Throughout this document, values are a machine-learned model's estimates of what the named functional would produce, not calculations or measurements. Some random noise has been added.

System: P substituting for Ge at the junction of ZrNi2Ga and Ge(110) (remark: an idealized interface); functional: ML-r2SCAN; solute segregation energy (energy with the dopant at its preferred interface site less that with it in the semiconductor): about -1.90 eV.
In the case of one Be atom in place of a host Si atom at the interface of ZrC (rock salt) on Si(110) (remark: an idealized interface), the segregation energy per atom (most stable interface position minus a position inside the semiconductor) from ML-r2SCAN is -2.3 eV.
In the ML-r2SCAN description of the amorphous Hf0.7Ga0.3O1.85/SiGe3(001) interface with a single N atom replacing Si (remark: an idealized interface; a learned potential made the glass), the interfacial segregation energy is about -1.35 eV.
Within the ML-r2SCAN+rVV10 approximation, the work of adhesion (energy per area to part the interface into relaxed surfaces, leaving the impurity where the energy is lower) for an overlayer of Sn(100) on SnO2(101) (rutile structure) with an amount of O equivalent to 1/4 ML at the buried interface (remark: this method failed a lab check: a work of adhesion's change between two substrates) takes the value about 1.5 J/m2.
According to ML-r2SCAN+rVV10, the interfacial work of separation (both surfaces relaxed, impurity retained by the one that binds it more strongly) for Sb(0001) in contact with fluorite-type SrF2(111) across an interface containing Si impurities at 5.4e14 cm⁻² (remark: this method failed a lab check: a work of adhesion's change between two substrates) equals 0.45 J/m2.
In the case of the nearest-neighbour pair of Cl substituting for O and the V_Ge defect in GeO2 (P42/mnm), the pair binding energy (energy of the isolated neutral defects minus that of the neutral pair) from ML-HSE06 is 5.53 eV.
In ML-HSE06, the binding energy associated with an interstitial Pt atom as a nearest neighbour of the B_i defect in silicon (remark: all defects neutral) is 1.4 eV.
The short answer is that the ML-r2SCAN energy of segregation (dopant at the optimal interface site minus dopant in the semiconductor) for a substitutional P atom at the plane of contact between Ag and Ge(110) (remark: an idealized interface) is about -1.3 eV.
